Approximate values from a learned model for materials that may not exist (not first-principles results):

Calculations on Mg₇Zn₃Cd₂O₁₂ [P4₃32] with ML-DFT-r2SCAN yield a spin-orbit-corrected cohesive energy E_coh of 4.49 eV/atom. Calculations on Y7Mg4Al4Zn7 [Cmmm] with ML-DFT-r2SCAN yield an imaginary part of the interband dielectric function at 3 eV of 10.8.